AgMg(110) on top of SiO2(101) (α-cristobalite type) by ML-r2SCAN+rVV10 (remark: this method failed a lab check) => ideal work of separation (W_sep) 0.25 J/m2
Pt(111) on top of C(111) (diamond type) by ML-r2SCAN+rVV10 (remark: this method failed a lab check) => ideal work of separation (W_sep) 2.08 J/m2
Zn(0001) on top of litharge-structured PbO(001) by ML-r2SCAN+rVV10 (remark: this method failed a lab check) => ideal work of separation (W_sep) 0.44 J/m2
Rh(001) on WC-ended W2C(110) (ζ-Fe2N structure) by ML-r2SCAN+rVV10 (remark: this method failed a lab check) => ideal work of separation (W_sep) 5.12 J/m2
Cr(110) on top of cubic perovskite-structured KTaO3(110) by ML-r2SCAN+rVV10 (remark: this method failed a lab check) => ideal work of separation (W_sep) 1.86 J/m2
TiAl(101) on top of rock salt-structured SrO(001) by ML-r2SCAN+rVV10 (remark: this method failed a lab check) => ideal work of separation (W_sep) 1.08 J/m2
Pd(111) on top of CuAl2-structured Ni2B(101) by ML-r2SCAN+rVV10 (remark: this method failed a lab check) => ideal work of separation (W_sep) 4.07 J/m2
Mg(0001) on top of orthorhombic perovskite-structured YAlO3(001) by ML-r2SCAN+rVV10 (remark: this method failed a lab check) => ideal work of separation (W_sep) 1.08 J/m2
Pd(111) on top of orthorhombic perovskite-structured CaTiO3(001) by ML-r2SCAN+rVV10 (remark: this method failed a lab check) => ideal work of separation (W_sep) 1.13 J/m2
Ni(111) on top of Co-ended FeSi-structured CoSi(111) by ML-r2SCAN+rVV10 (remark: this method failed a lab check) => ideal work of separation (W_sep) 3.94 J/m2
Cu3Au(111) on top of wurtzite-structured AlN(10−10) by ML-r2SCAN+rVV10 (remark: this method failed a lab check) => ideal work of separation (W_sep) 2.01 J/m2
Au(111) on top of Ga-ended 211 MAX-structured Ti2GaC(0001) by ML-r2SCAN+rVV10 (remark: this method failed a lab check) => ideal work of separation (W_sep) 2.54 J/m2
Be(0001) on WC-ended W2C(110) (ζ-Fe2N structure) by ML-r2SCAN+rVV10 (remark: this method failed a lab check) => ideal work of separation (W_sep) 3.68 J/m2
Pb(111) on CaTiO3(001) (orthorhombic perovskite structure) by ML-r2SCAN+rVV10 (remark: this method failed a lab check) => ideal work of separation (W_sep) 0.48 J/m2
Pb(001) on WB(112) (α-MoB structure) by ML-r2SCAN+rVV10 (remark: this method failed a lab check) => ideal work of separation (W_sep) 1.46 J/m2
Ni(001) on top of Nb-ended aluminium diboride-structured NbB2(0001) by ML-r2SCAN+rVV10 (remark: this method failed a lab check) => ideal work of separation (W_sep) 5.61 J/m2